Calculated results with some random noise added

crystal & system & method & result \\
\hline
monoclinic HfO2 & nearest-neighbour configuration of an extra Cu atom between lattice sites and Y at a site normally held by Hf & approximate HSE06 & energy lowering upon pairing, Y_Hf(-1) + Cu_i(-1) → Y_Hf–Cu_i(-2) 0.05 eV \\
wurtzite GaN & H on interstitial sites carrying total charge +1 & approximate HSE06 & activation energy for migration (within the (0 0 1) plane) 1.07 eV \\